Estimates, from a fitted model

# ML-estimated melting point [kelvins]; ML-estimated formation enthalpy [eV/atom]; ML-estimated bulk modulus [gigapascals]
W₇N₃ [Pnma] 2573 -0.19 370
Zr₀.₅₃Ge₀.₄₇O₂ 1931 -2.94 240
ClO₂ 222 0.02 10
HfTe₂F₁₂ 575 -2.71 20
KNNa₂ 651 0.18 24
SbF2 610 -2.05 27
MnLa2S4 1758 -2.08 67
EuIn₄O₇ 1932 -2.18 160
Pr₂Mo₅O₁₈ 1214 -2.40 54
RbAlBr₄ [Pnma] 550 -1.69 10
HfFeSn 1701 -0.38 130
Y₅₇Ru₁₃ 1350 -0.23 55
KCoCl3 735 -1.56 22
TeSnF₆ 671 -2.19 25
K₂MoSe 1115 -0.61 20
BeSnCl₄ 481 -1.34 17
V₂S₅ 1072 -0.83 41
Pr₃FeO₆ 2121 -3.22 140
Tl₂P₃F₁₇ 384 -2.65 13
Na₆TbSc₂Br₁₅ 823 -1.93 16
Mn2Sc5 [C2/c] 1279 -0.13 67
YbRh 1670 -0.73 120
K₂GeO₃ 1267 -2.08 47
BeFe2O4 1678 -2.08 190
Mg₂Zn 826 -0.09 46
Nd₀.₅₇Y₀.₄₃ 1284 -0.06 36
CsZrSeN 1499 -1.50 49
Rb3TbCl6 1073 -2.42 16
FSi 617 -1.78 22
HoS₀.₉₅₀₄W₀.₀₃₉₆O₀.₀₀₆ 2482 -2.20 100
AsLiO₂ [P2₁/c] 813 -1.82 34
Rb₃YBr₆ 1008 -2.13 13